Al0.9375Ga0.0625P/Al0.875Ga0.125As0.75Sb0.25 on InP(001) was studied in ML-HSE06 with spin–orbit coupling (remark: this method failed a lab check), where its valence band offset (Al₀.₉₃₇₅Ga₀.₀₆₂₅P relative to Al₀.₈₇₅Ga₀.₁₂₅As₀.₇₅Sb₀.₂₅) equals -0.49 eV. Within ML-HSE06 with spin–orbit coupling, the Al₀.₉₃₇₅In₀.₀₆₂₅As/In₀.₅Al₀.₀₆₂₅Ga₀.₄₃₇₅As heterojunction, coherently strained to (001)-oriented GaAs (remark: this method failed a lab check) is found to have a valence band offset (In₀.₀₆₂₅Al₀.₉₃₇₅As relative to In₀.₅Al₀.₀₆₂₅Ga₀.₄₃₇₅As) of -0.63 eV. the Ga₀.₈₁₂₅In₀.₁₈₇₅Sb/Hg₀.₆₈₇₅Cd₀.₁₈₇₅Mg₀.₁₂₅S₀.₈₇₅Se₀.₁₂₅ heterojunction, coherently strained to (001)-oriented Zn₀.₁₂₅Cd₀.₈₇₅Se was studied in ML-HSE06 with spin–orbit coupling (remark: this method failed a lab check), where its valence band offset (In₀.₁₈₇₅Ga₀.₈₁₂₅Sb relative to Hg₀.₆₈₇₅Cd₀.₁₈₇₅Mg₀.₁₂₅S₀.₈₇₅Se₀.₁₂₅) equals 1.36 eV. In0.1875Al0.8125As0.5625Sb0.4375/In0.4375Ga0.5625As on GaAs(110) was studied in ML-HSE06 with spin–orbit coupling (remark: this method failed a lab check), where its valence band offset (In₀.₁₈₇₅Al₀.₈₁₂₅As₀.₅₆₂₅Sb₀.₄₃₇₅ relative to In₀.₄₃₇₅Ga₀.₅₆₂₅As) equals 0.15 eV. Within ML-HSE06 with spin–orbit coupling, the GaSb₀.₅₆₂₅As₀.₄₃₇₅/Al₀.₇₅In₀.₂₅Sb heterojunction, coherently strained to (001)-oriented InP (remark: this method failed a lab check) is found to have a valence band offset (GaAs₀.₄₃₇₅Sb₀.₅₆₂₅ relative to In₀.₂₅Al₀.₇₅Sb) of -0.15 eV. Within ML-HSE06 with spin–orbit coupling, Hg0.4375Cd0.5625S/In0.0625Ga0.9375Sb on InP(001) (remark: this method failed a lab check) is found to have a valence band offset (Hg₀.₄₃₇₅Cd₀.₅₆₂₅S relative to In₀.₀₆₂₅Ga₀.₉₃₇₅Sb) of -1.72 eV. Within ML-HSE06 with spin–orbit coupling, the Al₀.₁₈₇₅Ga₀.₈₁₂₅As₀.₈₁₂₅P₀.₁₈₇₅/Si heterojunction, coherently strained to (110)-oriented Si₀.₂₁₈₇₅Ge₀.₇₈₁₂₅ (remark: this method failed a lab check) is found to have a valence band offset (Al₀.₁₈₇₅Ga₀.₈₁₂₅As₀.₈₁₂₅P₀.₁₈₇₅ relative to Si) of -0.04 eV. Within ML-HSE06 with spin–orbit coupling, GaAs0.5Sb0.5/In0.875Al0.125As0.1875P0.8125 on GaAs(110) (remark: this method failed a lab check) is found to have a valence band offset (GaAs₀.₅Sb₀.₅ relative to In₀.₈₇₅Al₀.₁₂₅As₀.₁₈₇₅P₀.₈₁₂₅) of 0.84 eV.